Estimates, from a fitted model

For each compound: ML-estimated thermal conductivity [W/(m K)]; ML-estimated bulk modulus [GPa]; ML-estimated Young's modulus [GPa]
SbYb3O7 | 2.40, 166, 210
La0.25Ga0.75As | 2.85, 72, 95
RbHf4Ga | 6.9, 55, 76
Ca4ErIn3O10 | 2.18, 131, 141
gold triiodide (AuI3) | 0.71, 13.0, 18.5
Rb0.98Cs0.02F (#225) | 1.80, 27.7, 33.8
TiCaSb | 3.19, 55, 82
Cs2Nd4S3Br8 | 0.58, 22.0, 31.5